# Estimates from a network trained on simulations for real and hypothetical materials (not first-principles results)

Task: estimate the ML-r²SCAN result for Mg4Cd6B2S13 (C2) (temperature: 300).
Answer: isotopically pure average lattice thermal conductivity at 300 K (r2SCAN, BTE) 3.7 W m-1 K-1

Task: estimate the ML-r²SCAN result for a dilute Mo solute in Zr (P63/mmc).
Answer: impurity solution energy relative to its pure element 1.24 eV

Task: estimate the ML-r²SCAN result for a neutral vacancy on the oxygen sublattice in ordered Na$_2$Zr$_{0.5}$Ti$_{0.5}$O$_3$ (C2/c, no. 15) (at the O-rich extreme).
Answer: formation energy E$_f$ 6.54 eV

Task: estimate the ML-r2SCAN+U result for OsMo$_9$NiSrO$_{30}$ (P312, no. 149).
Answer: effective hole mass 6.3 m0

Task: estimate the ML-r²SCAN result for ordered Si$_{0.6}$Ge$_{0.4}$AsS (P2$_1$/c, no. 14).
Answer: total (electronic + ionic) dielectric constant 8.2

Q: What does ML-r2SCAN+rVV10 give for a-Hf$_{0.89}$Ta$_{0.11}$O$_{1.137}$N$_{0.612}$ (remark: a learned potential made the glass)?
A: The formation energy relative to the pure elements is -2.93 eV/atom.

Q: What does ML-r2SCAN with HSE06 band edges give for interstitial P in LiMnP (R-3m) (remark: further charges may be stable)?
A: The transition level ε(0/−1) measured from the VBM is 0.81 eV.

Q: What does ML-r²SCAN give for an isolated Nb impurity in body-centered cubic V?
A: The impurity solution energy relative to its pure element is 0.22 eV.

Task: estimate the ML-r²SCAN result for Rh$_2$TlCl$_6$(1 1 0) (C2/c, no. 15).
Answer: γ$_{surf}$ 0.11 J/m²

Q: What does ML-r2SCAN+rVV10 give for the (001) surface of AgCuBiTe3 (P21/m)?
A: The work function Φ is 5.16 eV.

Q: What does ML-HSE give for Zn$_{21}$Rb$_2$Se$_{22}$ (Pm, no. 6)?
A: The estimated bandgap is 2.20 eV.

Q: What does ML-r2SCAN+rVV10 with HSE06 band edges give for Cmcm KCuO2(110) on F-43m BeSe(110)?
A: The valence band step from BeSe to KCuO$_2$ is -0.15 eV.

Task: estimate the ML model of the study of a defect (r2SCAN, against HSE06's band edges) result for a germanium-on-silicon substitution in Si$_{19}$Te$_8$ (R3c, no. 161) (remark: further charges may be stable).
Answer: defect formation energy (DFE) with E$_F$ at the center of the band gap, under defect-favoring growth conditions -0.01 eV

Q: What does ML-r2SCAN+rVV10 with HSE06 band edges give for a nitrogen-on-sulfur substitution in WCu$_2$S$_4$ (I$\bar{4}$2m, no. 121) (remark: further charges may be stable)?
A: The transition level ε(0/−1) measured from the VBM is 0.92 eV.

Task: estimate the ML-r2SCAN+U result for Pt$_2$SiO$_4$ (Fd$\bar{3}$m, no. 227) (for T = 300 K).
Answer: isotopically pure κ$_{ph}$ 25.6 W m-1 K-1

Task: estimate the ML-r²SCAN result for a Hf$_3$Rh$_5$/Ge (111) Schottky contact.
Answer: interface energy per unit area 0.59 J/m²